Estimated by a model fitted to DFT

With ML-estimated r2SCAN+rVV10, we obtain for the TaNi<sub>3</sub>(001)/WC(11-20) interface a work of interfacial separation of 4.71 J/m^2.